These calculated values have been blurred a little, so none is exact

sapphire (Al2O3), Ca atom occupying an Al site paired with Zn substituting for Al; approximate HSE06 (remark: the host may rearrange around Ca_Al–Zn_Al(+1)); charge-conserving binding energy for Ca_Al(+1) + Zn_Al(0) → Ca_Al–Zn_Al(+1): 0.9 eV
diamond cubic Si, P atom occupying a Si site beside As in place of one Si atom; approximate HSE06; binding energy in the neutral charge state: 0.62 eV
wurtzite AlN (P63mc), Ti_Al substitutional defect adjacent to Be on the Al sublattice; approximate HSE06; pair binding energy (Be_Al(-1) + Ti_Al(0) → Be_Al–Ti_Al(-1)): 0.46 eV
monoclinic HfO2 (P21/c), Sc occupying one Hf site as a nearest neighbour of the Ta-on-Hf substitution; approximate HSE06; binding energy with pair and constituents neutral: 4.52 eV